diamond (001) contacted by NbO by ML-r2SCAN with HSE06 band edges (remark: this method failed a lab check) => electron barrier 4.1 eV
6H-SiC (0001) contacted by ZrB₂ by ML-r2SCAN with HSE06 band edges (remark: this method failed a lab check) => electron barrier 0.9 eV